- tungsten oxide tetrafluoride [I4]: ML-r2SCAN+rVV10 phonon free energy F_ph(50 K) 64.0 meV per atom
- dysprosium bismuthide [Fm-3m]: ML-r2SCAN+rVV10 phonon free energy F_ph(50 K) 15.6 meV per atom
- In2La3NaSe8 [I-42d]: ML-DFT-r2SCAN phonon free energy F_ph(50 K) 21.9 meV per atom
- NaGeN2H [Pbcm]: ML-DFT-r2SCAN phonon free energy F_ph(50 K) 121.1 meV per atom
- C6H4Cl2CuN2Se [P2_1/m]: ML-r2SCAN+rVV10 phonon free energy F_ph(50 K) 161.8 meV per atom
- IrGaMgO6 [P-31c]: ML-DFT-r2SCAN phonon free energy F_ph(50 K) 70.6 meV per atom
- Sn2Mg2Cs6Sb12O39 [C2/m]: ML-DFT-r2SCAN phonon free energy F_ph(50 K) 66.6 meV per atom
- AgBSe2 [P21]: ML-r2SCAN+rVV10 phonon free energy F_ph(50 K) 41.8 meV per atom
- Rb2SnAs2O6 [P-3m1]: ML-DFT-r2SCAN phonon free energy F_ph(50 K) 56.7 meV per atom
- copper diphosphide [P2_1/c]: ML-r2SCAN+rVV10 phonon free energy F_ph(50 K) 48.7 meV per atom
- AgNi14Zn7Ca12Sr17 [I-42m]: ML-DFT-r2SCAN phonon free energy F_ph(50 K) 20.2 meV per atom
- MnPd [P2_13]: ML-DFT-r2SCAN phonon free energy F_ph(50 K) 28.1 meV per atom